Machine-learning estimates, not calculations

compound; functional; work of separation (WoS) [J/m^2]
PtSb (10-10) [P63/mmc] grown on tantalum monoboride (010) [Cmcm]; ML-estimated r2SCAN+rVV10; 3.45